Estimates from a network trained on simulations:

ML-DFT (r2SCAN) predicts that Cs2Ti7O16 [R-3, no. 148] has a CBM effective mass of 10.8 m₀.
ML-DFT (r2SCAN) gives Cr2(CN2)3 [R-3c, no. 167] a CBM effective mass of 2.06 m₀.
ML-DFT (r2SCAN) gives KPuO2(AsO4) [P4/mmm, no. 123] a CBM effective mass of 7.3 m₀.
ML-DFT (r2SCAN) gives Tl4MnU3O12 [Im-3m, no. 229] a CBM effective mass of 8.4 m₀.
ML-r2SCAN+rVV10 gives Tl2MgSnTe4 [C2/c] a CBM effective mass of 0.35 m₀.
ML-r2SCAN+rVV10 gives Ca4CdSe5 [R3m, no. 160] a CBM effective mass of 0.34 m₀.
ML-r2SCAN+rVV10 gives MgSb2S4 [R-3m, no. 166] a CBM effective mass of 0.35 m₀.
ML-r2SCAN+rVV10 gives C10H10Ir2HgN6O2 [P-1] a CBM effective mass of 2.62 m₀.
ML-DFT (r2SCAN) predicts that AuBSeAs [Cc, no. 9] has a CBM effective mass of 0.37 m₀.
ML-r2SCAN+rVV10 predicts that K2MgP2S6 [P2_1/c, no. 14] has a CBM effective mass of 1.18 m₀.
ML-r2SCAN+rVV10 gives C11H12FNO3 [P-1] a CBM effective mass of 7.1 m₀.
ML-r2SCAN+rVV10 gives Cs5Te2Cl [I4/mcm, no. 140] a CBM effective mass of 0.39 m₀.
ML-r2SCAN+rVV10 predicts that Tl2ThTe3 [Pnma, no. 62] has a CBM effective mass of 0.90 m₀.
ML-r2SCAN+rVV10, without spin-orbit coupling, over all directions gives KNd2AgS4 [Cmcm, no. 63] a CBM effective mass of 0.76 m₀.
ML-DFT (r2SCAN) gives Al27As26N [F-43m, no. 216] a CBM effective mass of 0.270 m₀.
ML-r2SCAN+rVV10 gives Ca2CdBr6 [C2/m, no. 12] a CBM effective mass of 0.48 m₀.
ML-r2SCAN+rVV10 gives C15H15ClCuN3 [Cmc21] a CBM effective mass of 5.5 m₀.
ML-r2SCAN+U+rVV10 predicts that Fe2Co3Ni3HgCl20 [P-1] has a CBM effective mass of 17.1 m₀.
ML-r2SCAN+rVV10 predicts that Sr5H4S3 [P2_1/c, no. 14] has a CBM effective mass of 1.00 m₀.
ML-r2SCAN+rVV10 gives C20H20CuN10O8 [P-1, no. 2] a CBM effective mass of 24.8 m₀.
ML-DFT (r2SCAN) gives BaBiO2Br [Cmcm] a CBM effective mass of 0.79 m₀.
ML-DFT (r2SCAN) gives CsK3Cd2Sn2 [P2_1/c, no. 14] a CBM effective mass of 0.73 m₀.
ML-r2SCAN+rVV10 gives Cs2NiP2Se6 [P2_1/c, no. 14] a CBM effective mass of 8.2 m₀.
ML-DFT (r2SCAN) predicts that SrBaZrSnO6 [F-43m, no. 216] has a CBM effective mass of 0.45 m₀.
ML-r2SCAN+rVV10 predicts that Y2B6TeO14 [F222] has a CBM effective mass of 4.0 m₀.
ML-r2SCAN+rVV10 predicts that Mn3GeCl8 [R-3m, no. 166] has a CBM effective mass of 1.58 m₀.
ML-DFT (r2SCAN) gives BaSr3W2N6 [Cm, no. 8] a CBM effective mass of 1.20 m₀.
ML-r2SCAN+rVV10 predicts that C36H34N2NiO6 [P-1] has a CBM effective mass of 8.1 m₀.
ML-r2SCAN+rVV10 gives Na3YF6 [P2_1/c, no. 14] a CBM effective mass of 0.58 m₀.
ML-r2SCAN+U gives CaCuPtAuF11 [P21] a CBM effective mass of 15.2 m₀.
ML-DFT (r2SCAN) gives Ca5Mn3Al8Si3O29 [P2_1, no. 4] a CBM effective mass of 12.8 m₀.
ML-r2SCAN+rVV10 gives FrLi2P [Pmmn] a CBM effective mass of 0.243 m₀.